Q: What does ML-r2SCAN give for orthorhombic Ca2MgZn2Cd3F16 [Cmmm, orthorhombic]?
A: The bulk modulus is 93 GPa.

Q: What does ML-r²SCAN+rVV10 give for triclinic Ag2Cu2MgCdSi2Te8 [P1, triclinic]?
A: The bulk modulus is 49.5 GPa.

Task: estimate the ML-r2SCAN result for ZnAl2SiN4 [P21].
Answer: bulk modulus 213 GPa

Task: estimate the ML-r2SCAN result for cubic BaMg3Pt [Pm-3m, cubic].
Answer: bulk modulus 44.4 GPa

Task: estimate the ML-r²SCAN+rVV10 result for CeMnPo3 [Cmcm].
Answer: bulk modulus 43.6 GPa

Task: estimate the ML-r²SCAN+rVV10 result for orthorhombic La2MnSn2SbSe6 [Immm, orthorhombic].
Answer: bulk modulus 57 GPa

Q: What does ML-r2SCAN give for tetragonal YTe4Ge2 [P42/mnm, tetragonal]?
A: The bulk modulus is 28.1 GPa.

Task: estimate the ML-r2SCAN result for OsGaSe [Aea2].
Answer: bulk modulus 144 GPa

Task: estimate the ML-r²SCAN+U+rVV10 result for monoclinic Ni2Al2O7 [C2/m, monoclinic].
Answer: bulk modulus 118 GPa

Task: estimate the ML-r2SCAN result for monoclinic PtCu5Zn4 [C2/m, monoclinic].
Answer: bulk modulus 148 GPa

Q: What does ML-r2SCAN give for tetragonal Ni4GaCu2 [I4/mmm, tetragonal]?
A: The bulk modulus is 189 GPa.

Task: estimate the ML-r2SCAN result for Sr2GaCdGeSb [Cmm2].
Answer: bulk modulus 43.2 GPa